Machine-learning estimates, not calculations

compound & method & remark & W$_{sep}$ [J/m²] \\
\hline
ZrOS (110) covered by Ca$_4$Bi$_2$O (001) & ML-estimated r²SCAN+rVV10 & - & 0.72 \\
SnO$_2$ (100) covered by Ru (0001) & ML-estimated r²SCAN+rVV10 & this method failed a lab check: work of separation & 2.08 \\